Surrogate-model predictions

Q: What does ML-estimated r2SCAN+rVV10 give for the cubic RuAl (111)/cubic TbHg (110) interface?
A: The work of separation (WoS) is 3.66 J m-2.